# Machine-learning estimates for possibly hypothetical materials

With ML-r2SCAN meta-GGA, we obtain for orthorhombic Mg8Zn7GaB2Ru5 (Cmmm) a shear modulus of 54 GPa. Calculations on tetragonal IrNi3Y (I4/m) with ML-r2SCAN meta-GGA yield a shear modulus of 64 GPa. With ML-r2SCAN meta-GGA, we obtain for monoclinic Na3YB2O6 (P21/c) a shear modulus of 32.2 GPa. Calculations on cubic Bi9Hg9Cu4Zr2 (I-43d) with ML-r2SCAN meta-GGA yield a shear modulus of 14.6 GPa. Calculations on monoclinic ordered Ba0.5Sr1.5InO3Cl (P21) with ML-r2SCAN+rVV10 yield a shear modulus of 38.5 GPa. Calculations on hexagonal Ir2AgGa4Ta3Zr2 (P63/mmc) with ML-r2SCAN meta-GGA yield a shear modulus of 88 GPa. With ML-r2SCAN meta-GGA, we obtain for C3H5F5O2S (Cmmm) a shear modulus of 4.74 GPa. Calculations on orthorhombic MnGdGe2O7 (Cmme) with ML-r2SCAN+U yield a shear modulus of 73 GPa.